1. Cu2GeTe2Se in Imm2, (010) surface: ML-DFT-r2SCAN surface formation energy 0.27 J/m2
2. Mg7Ag2Ga in P3m1, (11-20) surface: ML-DFT-r2SCAN surface formation energy 0.80 J/m2
3. LuO6Ta2(311) in C2/m: ML-r²SCAN+rVV10 surface formation energy 1.23 J/m2
4. S2Sb2Se(0001) in R-3m: ML-r²SCAN+D4 surface formation energy 0.11 J/m2